Machine-learning estimates, not calculations

ML-estimated HSE06 run on 4H-SiC, single F atom replacing C adjacent to Cl substituting for C finished: association energy for Cl_C(+3) + F_C(+1) → Cl_C–F_C(+4) = -0.14 eV